Estimates, from a fitted model

# ML-estimated band gap [electronvolts]
Al1 F5 Lu6 O24 Se8 5.0
H3 O6 Pr1 Se3 3.6
calcium iron iridium oxide (Ca2FeIrO6) 0.54
copper iron chromium oxide (CuFe0.3Cr0.7O2) (R-3m) 2.4
In0.05Cd0.95Sb0.05S0.95 2.2
As1 Cu1 Nb2 Te10 0.45
Ag1 Cs2 P1 Se4 2.0
Be2Al2ZnSe6 3.7